Rough figures, taken from calculations and perturbed at random

According to approximate HSE06, Cl on S's site next to Ti on Mo's site in 2H-MoS2 (P63/mmc) has an E_bind (Fermi energy at mid-gap, energy released on pairing) of 1.28 eV. At the approximate HSE06 level, N on C's site next to a vacancy of Si in 4H-SiC (P63mc) (remark: N_C–v_Si can rearrange into a lower defect; v_Si(-4) may not be converged; v_Si can rearrange into a lower defect) shows an E_bind (N_C^{1+} + V_Si^{4-} → (N_C–V_Si)^{3-}, energy released on pairing) of 3.57 eV. At the approximate HSE06 level, Ga on As's site next to O on As's site in zinc-blende GaAs (F-43m) shows an E_bind (Ga_As^{2-} + O_As^{1+} → (Ga_As–O_As)^{1-}, energy released on pairing) of 0.67 eV. According to approximate HSE06, the vacancy–C complex (V_O–C_O) in orthorhombic hafnium oxide (HfO2) (Pca21, orthorhombic) has an E_bind (C_O^{2-} + V_O^{2-} → (C_O–V_O)^{4-}, energy released on pairing) of 0.09 eV. At the approximate HSE06 level, Li on Ga's site next to Sn on Ga's site in wurtzite GaN (P63mc) shows an E_bind (Li_Ga^{0} + Sn_Ga^{1+} → (Li_Ga–Sn_Ga)^{1+}, energy released on pairing) of 0.41 eV. At the approximate HSE06 level, the Cu–Mg complex (Cu_i–Mg_Si) in low quartz (silica) (remark: Mg_Si–Cu_i can rearrange into a lower defect; the host may rearrange around Mg_Si(0)) shows an E_bind (Mg_Si^{0} + Cu_i^{2+} → (Mg_Si–Cu_i)^{2+}, energy released on pairing) of 1.35 eV. At the approximate HSE06 level, the vacancy–N complex (V_O–N_O) in C-type yttrium oxide shows an E_bind (Fermi energy at the conduction band edge, energy released on pairing) of -0.73 eV. At the approximate HSE06 level, the F–N complex (F_i–N_O) in monoclinic IGZO (InGaZnO4) (P2/m, monoclinic) (chemically ordered alloy) (remark: N_O–F_i(0) can rearrange into a lower defect; the host may rearrange around N_O–F_i(0); N_O–F_i can rearrange into a lower defect; F_i can rearrange into a lower defect) shows an E_bind (N_O^{0} + F_i^{0} → (N_O–F_i)^{0}, energy released on pairing) of 1.73 eV. According to approximate HSE06, the Ge–Ga complex (Ge_Al–Ga_Al) in alpha-alumina (R-3c, rhombohedral) has an E_bind (Fermi energy at mid-gap, energy released on pairing) of 0.32 eV. According to approximate HSE06, the vacancy–F complex (V_Be–F_O) in wurtzite beryllium oxide has an E_bind (F_O^{1+} + V_Be^{1-} → (F_O–V_Be)^{0}, energy released on pairing) of 1.79 eV. According to approximate HSE06, the vacancy–C complex (V_Si–C_Si) in zinc-blende SiGe (chemically ordered alloy) (remark: C_Si–v_Si(0) can rearrange into a lower defect; C_Si–v_Si can rearrange into a lower defect; C_Si(0) can rearrange into a lower defect) has an E_bind (C_Si^{0} + V_Si^{0} → (C_Si–V_Si)^{0}, energy released on pairing) of 0.12 eV. According to approximate HSE06, As on Te's site next to Cl on Te's site in zinc-blende CdTe (F-43m) has an E_bind (As_Te^{1-} + Cl_Te^{1+} → (As_Te–Cl_Te)^{0}, energy released on pairing) of 0.54 eV. According to approximate HSE06, the O–O complex (O_P–O_P) in zinc-blende indium phosphide (F-43m, cubic) has an E_bind (O_P^{0} + O_P^{0} → (O_P–O_P)^{0}, energy released on pairing) of 0.94 eV. At the approximate HSE06 level, the nitrogen-vacancy (NV) center (V_C–N_C) in cubic diamond (carbon) shows an E_bind (N_C^{0} + V_C^{1-} → (N_C–V_C)^{1-}, energy released on pairing) of 4.2 eV. According to approximate HSE06, P on Si's site next to P on Si's site in diamond cubic Si (Fd-3m) has an E_bind (P_Si^{1+} + P_Si^{1+} + e⁻ → (P_Si–P_Si)^{1+}, energy released on pairing) of 0.01 eV. At the approximate HSE06 level, the vacancy–Ga complex (V_Sn–Ga_Sn) in α-tin monoxide (P4/nmm, tetragonal) shows an E_bind (neutral defects, energy released on pairing) of 1.61 eV. At the approximate HSE06 level, a silicon–oxygen divacancy (V_Si–V_O) in hafnon (hafnium silicate) (remark: the host may rearrange around v_O–v_Si(-4); v_O–v_Si(-4) may not be converged; v_O–v_Si can rearrange into a lower defect; v_Si(-4) may not be converged; v_Si can rearrange into a lower defect) shows an E_bind (V_O^{0} + V_Si^{4-} → (V_O–V_Si)^{4-}, energy released on pairing) of -0.5 eV. At the approximate HSE06 level, the Ge–Fe complex (Ge_Ga–Fe_Ga) in beta-gallium oxide shows an E_bind (Fermi energy at the conduction band edge, energy released on pairing) of 0.22 eV. According to approximate HSE06, the Sr–Nb complex (Sr_Zr–Nb_Zr) in monoclinic zirconia (remark: the host may rearrange around Nb_Zr–Sr_Zr(+2); a lower state of Nb_Zr–Sr_Zr(+2) may be missing; the host may rearrange around Sr_Zr(0)) has an E_bind (Nb_Zr^{1+} + Sr_Zr^{0} + h⁺ → (Nb_Zr–Sr_Zr)^{2+}, energy released on pairing) of 0.33 eV. At the approximate HSE06 level, the Na–Al complex (Na_Mg–Al_Mg) in B1 magnesium oxide shows an E_bind (neutral defects, energy released on pairing) of 6.93 eV. According to approximate HSE06, C on Si's site next to O on N's site in β-Si3N4 (P63/m) (remark: the host may rearrange around O_N(0)) has an E_bind (neutral defects, energy released on pairing) of 2.5 eV. At the approximate HSE06 level, the Y–Nb complex (Y_Ti–Nb_Ti) in anatase (titanium dioxide) shows an E_bind (Fermi energy at the conduction band edge, energy released on pairing) of -0.04 eV. At the approximate HSE06 level, the H–Ti complex (H_i–Ti_Hf) in monoclinic HZO (HfZrO4) (Pc, monoclinic) (chemically ordered alloy) shows an E_bind (neutral defects, energy released on pairing) of 1.64 eV. At the approximate HSE06 level, the In–Al complex (In_Sn–Al_Sn) in rutile tin dioxide (remark: the host may rearrange around Al_Sn–In_Sn(+1)) shows an E_bind (Al_Sn^{1+} + In_Sn^{0} → (Al_Sn–In_Sn)^{1+}, energy released on pairing) of 0.98 eV. According to approximate HSE06, the F–P complex (F_i–P_Ge) in germanium-I has an E_bind (neutral defects, energy released on pairing) of 1.03 eV. At the approximate HSE06 level, Al on Ge's site next to N on O's site in alpha-quartz GeO2 (P3121) shows an E_bind (Al_Ge^{1-} + N_O^{1-} → (Al_Ge–N_O)^{2-}, energy released on pairing) of -1.7 eV. According to approximate HSE06, the Sn–Ga complex (Sn_In–Ga_In) in bixbyite indium oxide (Ia-3, cubic) has an E_bind (neutral defects, energy released on pairing) of -0.26 eV. According to approximate HSE06, the O–C complex (O_N–C_N) in sinoite (disilicon dinitride oxide) has an E_bind (Fermi energy at the valence band edge, energy released on pairing) of -0.26 eV.